Rough figures, taken from calculations and perturbed at random.

For reference, the approximate r2SCAN meta-GGA activation barrier for 3D migration (upper bound) for vacancy-mediated Sn diffusion on the Al sublattice in corundum Al2O3 (q=-2) (remark: 1 of the search's elastic bands or relaxations gave no result, which could hide a lower path) is about 2.6 eV.
Evaluating the activation barrier for 3D migration (upper bound) for Sb diffusing interstitially in 4H-SiC (q=+3) with approximate r2SCAN meta-GGA gives 3.7 eV.
Estimated activation barrier for 3D migration (upper bound) for P migration by the vacancy mechanism in NiSi (Pnma, orthorhombic, on Si's site, paired with a vacancy of Si) (approximate r2SCAN meta-GGA): about 1.7 eV.
Our approximate r2SCAN meta-GGA estimate of the upper bound to the energy barrier for 2D migration in the (2 0 -1) plane for Na diffusing interstitially in β-Ga2O3 (q=+1) is 1.5 eV.
The predicted activation barrier for 3D migration (upper bound) for Pd diffusing interstitially in polar orthorhombic HfO2 (q=0), using approximate r2SCAN meta-GGA, is 2.30 eV.
Using approximate r2SCAN meta-GGA, we find that the activation barrier for 3D migration (upper bound) for Au migration by the interstitial mechanism in SnO (P4/nmm, tetragonal, charge +1) is 2.69 eV.
Using approximate r2SCAN meta-GGA, we find that the activation barrier for 3D migration (upper bound) for F diffusing interstitially in tetragonal SrTiO3 (q=-1) is about 1.03 eV.
In this work, the upper bound to the energy barrier for 2D migration in the (1 0 0) plane for Sb diffusing interstitially in β-Ga2O3 (q=+3) at the approximate r2SCAN meta-GGA level is about 1.96 eV.
Turning to Pt diffusing interstitially in α-quartz SiO2 (q=+2), the approximate r2SCAN meta-GGA activation barrier for 3D migration (upper bound) amounts to about 2.1 eV.
Method: approximate r2SCAN meta-GGA; property: upper bound to the energy barrier for 2D migration in the (0 1 0) plane; structure: Zr diffusing interstitially in polar orthorhombic HfO2 (q=+4) (remark: r2SCAN's barrier changed by +0.48 eV from the smaller supercell to the larger, so it may not be converged in the cell's size); value: 2.7 eV.
Applied to vacancy-mediated Ti diffusion on the Y sublattice in rhombohedral YOF (q=-2) (remark: In r2SCAN the search met a form with two or more host atoms on other elements' sites, 2.3 eV under the path's top; The lowest form's or the saddle's largest moves, in the smaller cell and then in HSE06, add up to over 0.8 Å, so HSE06's value is less sure), approximate r2SCAN meta-GGA gives the activation barrier for 3D migration (upper bound) as about 4.25 eV.
